Estimates, from a fitted model

# ML-estimated c-axis length [ångströms]; ML-estimated average volume per atom [Å³/atom]
hexagonal Ta(FeSn)6 (P6/mmm) is 7.78, 16.76
hexagonal Ti1.056Fe1.839Mo0.0262V0.0788 (P63/mmc) is 10.41, 12.99
hexagonal Ba5Na2W3O15 (P63mc) is 10.44, 14.53
hexagonal LiCuGe (P6/mmm) is 6.27, 14.23
Cr1.96Sc0.04GaN (P63/mmc) is 13.75, 11.40
KPdF6 (R-3) is 8.73, 14.16
hexagonal Na3LaSe2O9 (P63/mmc) is 12.31, 14.31
LuV6Sb6 (P6/mmm) is 6.15, 19.12
trigonal KCaFeF6 (P-31c) is 10.44, 15.59
tetragonal Co2BaO4 (I41/acd) is 10.17, 13.32
rhombohedral NiBS3 (R-3c) is 14.43, 15.33
tetragonal TaPS2O8 (P42/mnm) is 9.38, 13.84
hexagonal TiCr(PIr)2 (P-62m) is 3.909, 13.60
LiSr4C3I3N6 (P63/mmc) is 11.83, 20.7
rhombohedral Ag0.232Li0.696Na2.07YCl6 (R-3) is 20.08, 24.7
ZnSi2As4Cd (I-4) is 10.73, 22.5
tetragonal LaRu2Sn2 (I4/mmm) is 11.37, 21.4
rhombohedral DyMo3 (R-3m) is 12.31, 18.08
Re0.54Os0.46 (P63/mmc) is 5.85, 14.27
tetragonal ZnSiAsP (I-42d) is 11.44, 20.1
Al6DySi4 (P-6m2) is 10.65, 18.54
hexagonal Ba0.95Ca0.05KP (P-62m) is 6.81, 33.4
hexagonal Gd6Zr4B43 (P63/mcm) is 5.51, 9.84
Li3W7P5O35 (P-421m) is 9.49, 12.66
tetragonal YRb2Nb5O15 (P4/mbm) is 9.53, 14.71
tetragonal CeO0.58F0.42BiS2 (P4/nmm) is 14.74, 21.8
hexagonal V0.84Nb1.16SC (P63/mmc) is 12.29, 12.72
hexagonal Ba5Al5Pt (P-6m2) is 10.42, 31.7
ErAgAs (P-62m) is 4.291, 20.8
tetragonal Fe1.05Mn0.0025Zn0.0075Ge0.96H6O6 (P42/n) is 7.21, 8.18
rhombohedral GaOPZn (R-3m) is 26.00, 15.80
hexagonal La0.6Y0.4Cu2 (P6/mmm) is 5.38, 19.47